Machine-learning estimates, not calculations

With ML-predicted hybrid DFT (HSE06), we obtain for the Cl–N complex ($\mathrm{Cl_{O}}$–$\mathrm{N_{O}}$) in cubic indium oxide a pair binding energy ($\mathrm{Cl_{O}}^{+}$ + $\mathrm{N_{O}}^{0}$ ⇌ ($\mathrm{Cl_{O}}$–$\mathrm{N_{O}}$)$^{+}$, positive means attraction) of 0.07 eV.
Calculations on the K–F complex ($\mathrm{K_{Ga}}$–$\mathrm{F_{i}}$) in beta-gallium oxide with ML-predicted hybrid DFT (HSE06) yield a pair binding energy (neutral pair from neutral constituents, positive means attraction) of 1.44 eV.
Calculations on the N–O complex ($\mathrm{N_{C}}$–$\mathrm{O_{Si}}$) in 4H-silicon carbide (space group P6$_3$mc) with ML-hybrid DFT (HSE06) yield a pair binding energy ($\mathrm{N_{C}}^{+}$ + $\mathrm{O_{Si}}^{-}$ ⇌ ($\mathrm{N_{C}}$–$\mathrm{O_{Si}}$)$^{0}$, positive means attraction) of 2.19 eV.
With surrogate hybrid DFT (HSE06), we obtain for the Pt–Co complex ($\mathrm{Pt_{Si}}$–$\mathrm{Co_{i}}$) in diamond cubic silicon (remark: shallow levels aren't counted) a (0/-) level relative to the valence band maximum of 0.86 eV.
With ML-predicted hybrid DFT (HSE06), we obtain for the Mg–O complex ($\mathrm{Mg_{Si}}$–$\mathrm{O_{i}}$) in zinc-blende SiGe (space group F$\bar{4}$3m) (an ordered alloy) (remark: shallow levels aren't counted) a (0/-) level relative to the valence band maximum of 0.35 eV.
Calculations on the Be–Cl complex ($\mathrm{Be_{Ga}}$–$\mathrm{Cl_{N}}$) in wurtzite gallium nitride with ML-estimated hybrid DFT (HSE06) yield a pair binding energy ($\mathrm{Be_{Ga}}^{-}$ + $\mathrm{Cl_{N}}^{2+}$ ⇌ ($\mathrm{Be_{Ga}}$–$\mathrm{Cl_{N}}$)$^{+}$, positive means attraction) of 1.99 eV.
Calculations on Sb interstitial migration in β-silicon nitride (neutral charge state) with surrogate DFT (r2SCAN) yield a migration barrier of 0.25 eV.
Calculations on Sc on Hf's site next to interstitial Co in HfO2 (space group Pca21) with ML-hybrid DFT (HSE06) yield a pair binding energy ($\mathrm{Sc_{Hf}}^{-}$ + $\mathrm{Co_{i}}^{0}$ ⇌ ($\mathrm{Sc_{Hf}}$–$\mathrm{Co_{i}}$)$^{-}$, positive means attraction) of 0.26 eV.
Calculations on the As–K complex ($\mathrm{As_{Zn}}$–$\mathrm{K_{i}}$) in wurtzite zinc oxide (space group P6$_3$mc) with surrogate hybrid DFT (HSE06) (remark: shallow levels aren't counted) yield a (4+/3+) level's depth below the conduction band minimum of 1.75 eV.
Calculations on the C–Si complex ($\mathrm{C_{O}}$–$\mathrm{Si_{Zr}}$) in HZO (HfZrO$_4$) (space group Pc) (an ordered alloy) with surrogate hybrid DFT (HSE06) (remark: shallow levels aren't counted) yield a (6+/4+) level relative to the valence band maximum of 2.23 eV.
Calculations on the Na–Nb complex ($\mathrm{Na_{Ga}}$–$\mathrm{Nb_{Ga}}$) in 3C-gallium phosphide with estimated hybrid DFT (HSE06) yield a pair binding energy ($\mathrm{Na_{Ga}}^{2-}$ + $\mathrm{Nb_{Ga}}^{0}$ ⇌ ($\mathrm{Na_{Ga}}$–$\mathrm{Nb_{Ga}}$)$^{2-}$, positive means attraction) of 0.14 eV.
With estimated DFT (r2SCAN), we obtain for $\mathrm{Va_{Co}}$-mediated $\mathrm{P_{Co}}$ diffusion in hcp cobalt a migration barrier of 0.86 eV.
With surrogate DFT (r2SCAN), we obtain for Zr interstitial migration in zinc-blende aluminum arsenide (4+ charge state) a migration barrier of 2.15 eV.
With ML-estimated hybrid DFT (HSE06), we obtain for the Zn–vacancy pair ($\mathrm{Zn_{Ge}}$–$\mathrm{Va_{Ge}}$) in germanium-I a pair binding energy (E$_F$ at the CBM, positive means attraction) of -0.1 eV.
With estimated hybrid DFT (HSE06), we obtain for the Be–Mn complex ($\mathrm{Be_{La}}$–$\mathrm{Mn_{La}}$) in A-lanthanum oxide (remark: shallow levels aren't counted) a (0/-) level relative to the valence band maximum of 1.77 eV.
Calculations on the Sc–Se complex ($\mathrm{Sc_{Si}}$–$\mathrm{Se_{O}}$) in alpha-quartz silica (space group P3$_2$21) with estimated hybrid DFT (HSE06) yield a pair binding energy (E$_F$ at midgap, positive means attraction) of 0.31 eV.
With ML-predicted hybrid DFT (HSE06), we obtain for the Nb–Nb complex ($\mathrm{Nb_{In}}$–$\mathrm{Nb_{In}}$) in zinc-blende indium phosphide (space group F$\bar{4}$3m) a pair binding energy (neutral pair from neutral constituents, positive means attraction) of 0.33 eV.
With surrogate hybrid DFT (HSE06), we obtain for the Nb–Cu complex ($\mathrm{Nb_{Al}}$–$\mathrm{Cu_{i}}$) in corundum (alumina) (remark: shallow levels aren't counted) a (+/0) level relative to the valence band maximum of 6.34 eV.
Calculations on the Mg–Fe complex ($\mathrm{Mg_{C}}$–$\mathrm{Fe_{i}}$) in carbon (C) (space group Fd$\bar{3}$m) with ML-predicted hybrid DFT (HSE06) yield a pair binding energy (neutral pair from neutral constituents, positive means attraction) of 5.96 eV.
With ML-predicted hybrid DFT (HSE06), we obtain for the Lu–Si complex ($\mathrm{Lu_{Ti}}$–$\mathrm{Si_{Ti}}$) in rutile titanium dioxide (space group P4$_2$/mnm) a pair binding energy ($\mathrm{Lu_{Ti}}^{0}$ + $\mathrm{Si_{Ti}}^{0}$ ⇌ ($\mathrm{Lu_{Ti}}$–$\mathrm{Si_{Ti}}$)$^{0}$, positive means attraction) of 0.28 eV.
Calculations on Ti on Mo's site next to Ti on Mo's site in 2H-MoS2 (space group P63/mmc) with ML-hybrid DFT (HSE06) yield a pair binding energy ($\mathrm{Ti_{Mo}}^{-}$ + $\mathrm{Ti_{Mo}}^{0}$ ⇌ ($\mathrm{Ti_{Mo}}$–$\mathrm{Ti_{Mo}}$)$^{-}$, positive means attraction) of 0.29 eV.
Calculations on O on Se's site next to Zn on W's site in 2H-WSe2 (space group P63/mmc) with ML-hybrid DFT (HSE06) (remark: shallow levels aren't counted) yield a (2-/3-) level relative to the valence band maximum of 1.21 eV.
Calculations on interstitial Fe next to interstitial N in monoclinic ZrO2 (space group P21/c) with ML-predicted hybrid DFT (HSE06) (remark: shallow levels aren't counted) yield a (6+/5+) level relative to the valence band maximum of 0.53 eV.
With estimated hybrid DFT (HSE06), we obtain for the C–Cl complex ($\mathrm{C_{As}}$–$\mathrm{Cl_{i}}$) in zinc-blende gallium arsenide (space group F$\bar{4}$3m) a pair binding energy (neutral pair from neutral constituents, positive means attraction) of 1.62 eV.